Predictions of a model fitted to DFT for known or invented materials (not calculations)

At the ML-DFT-r2SCAN level, KNaPbF6 [P-31c] shows an estimated band gap of 4.53 eV.
According to ML-r2SCAN+U, strontium selenate [I4_1/a] has an electronic permittivity of 2.96.
At the ML-DFT-HSE06 level, a Bi atom occupying a Ca lattice site in CaSc2S4 [Pnma] (remark: further charges may be stable) shows a transition level above valence band (0/-1) of 2.01 eV.
At the ML-DFT-HSE06 level, interstitial B in BNbO4 [Cmcm] (remark: further charges may be stable) shows a transition level above valence band (+1/0) of 3.63 eV.